Read every value below as a machine-learned estimate of what the stated method would give, not as a calculation or measurement. Some random noise has been added.

Entry for the Ni_i–Pd_i complex in cubic cadmium(II) telluride: ML-estimated HSE binding energy (positive if they attract) (between neutral defects) = 1.09 eV.
ML-estimated r²SCAN relaxed separation work for the Nb(110)/wurtzite-type GaN(10-10) stack with a sheet density of 1.1e15 O atoms per cm² between the layers (remark: not checked against measurements): about 1.03 J/m^2.
For the minimum segregation energy (interface minus semiconductor interior, at the most favourable site) for Zn on the Si sublattice at the interface of ScSi (CrB type) on Si(111) (remark: an idealized interface), the ML-estimated r²SCAN value is about -1.8 eV.
Question: For a single P atom replacing Si at the Si(100) face beneath a layer of PdGa (remark: an idealized interface), what is the segregation energy (negative when the best interface site is more stable than a site inside the semiconductor) in ML-estimated r²SCAN? Answer: -0.7 eV.
The ML-estimated r²SCAN relaxed separation work (lower of the values for leaving the impurity on the film or on the substrate) for an overlayer of Nb(110) on SrO-terminated cubic perovskite-type SrTiO3(001) with 8.6 S atoms per square nanometre at the buried interface (remark: not checked against measurements) is about 0.5 J/m^2.
What does ML-estimated HSE give for the pair dissociation energy (energy needed to split the neutral pair into isolated neutral defects) of substitutional Bi on the Se site adjacent to one Ti atom adsorbed on the sheet in single-layer WSe2? 0.6 eV.
For the vacancy-centred AlV cluster in Si with the Nb interstitial attached, the interstitial trapping energy (energy before capture minus energy after, neutral charge states throughout) expected from ML-estimated HSE is about 2.37 eV.
We consider the Cu(111)/ZrO2(101) (tetragonal zirconia type) boundary decorated with Cl at 4.4 atoms per nm² (remark: not checked against measurements), for which the ML-estimated r²SCAN work of adhesion (energy per area to part the interface into relaxed surfaces, leaving the impurity where the energy is lower) is 0.28 J/m^2.
Here the E_bind (neutral defects, energy released on pairing) for Zn substituting for Al next to Au substituting for Al in AlAs (aluminum arsenide) is given by ML-estimated HSE as 0.3 eV.
We report the ML-estimated HSE binding energy (positive if they attract) (between neutral defects) for the Na–Li complex (Na_{i}–Li_{i}) in cuprite (Cu2O) as about 1.10 eV.
According to ML-estimated r²SCAN, the minimum segregation energy (interface minus semiconductor interior, at the most favourable site) for interstitial Ta at the boundary between Si(110) and a film of Pt3In (relaxed from COD 9009698) (remark: an idealized interface) equals -2.83 eV.
